Estimates for ideal, clean interfaces

Within ML-estimated r²SCAN+rVV10, Pm-3m YAg(111) on Fm-3m CaF2(111) (remark: this method failed a lab check: work of separation) is found to have a work of separation W_sep of 0.7 J/m^2. Within ML-estimated r²SCAN+rVV10, a BaNbO3(111) [Pm-3m]/ZrIr3(111) [Pm-3m] stack is found to have a work of separation W_sep of 4.63 J/m^2. Within ML-estimated r²SCAN+rVV10, a MnS(100) [Fm-3m]/SrO(100) [Fm-3m] stack is found to have a work of separation W_sep of 1.21 J/m^2. Within ML-estimated r²SCAN+rVV10, Im-3m Fe(111) on R-3 CrI3(0001) (remark: this method failed a lab check: work of separation) is found to have a work of separation W_sep of 1.09 J/m^2. Within ML-estimated r²SCAN+rVV10, the Hf(0001)–rhombohedral perovskite-type LaAlO3(11−20) interface (remark: this method failed a lab check: a work of adhesion's change between two substrates) is found to have a work of separation W_sep of 2.3 J/m^2. Within ML-estimated r²SCAN+rVV10, a TiAl3(112) [I4/mmm]/ZnPdF6(01-12) [R-3] stack (remark: this method failed a lab check: work of separation) is found to have a work of separation W_sep of 4.91 J/m^2. the Au(111)–Sr-terminated orthorhombic perovskite-type SrZrO3(010) interface was studied in ML-estimated r²SCAN+rVV10 (remark: this method failed a lab check: a work of adhesion's change between two substrates), where its work of separation W_sep equals 0.86 J/m^2. Fm-3m TaC(100) on Pm-3n V3Sn(100) was studied in ML-estimated r²SCAN+rVV10, where its work of separation W_sep equals 3.08 J/m^2. Fm-3m InTe(111) on I4/mmm WSi2(110) was studied in ML-estimated r²SCAN+rVV10, where its work of separation W_sep equals 1.88 J/m^2. Within ML-estimated r²SCAN+rVV10, a Cu2SnTe3(121) [Imm2]/WSe2(0001) [P63/mmc] stack (remark: this method failed a lab check: work of separation) is found to have a work of separation W_sep of 0.26 J/m^2. P42/mnm MgF2(110) on Fmmm Cs2P3(111) was studied in ML-estimated r²SCAN+rVV10, where its work of separation W_sep equals 0.44 J/m^2. a Ca2Si(100) [Pnma]/TeO2(101) [P41212] stack was studied in ML-estimated r²SCAN+rVV10, where its work of separation W_sep equals 2.7 J/m^2.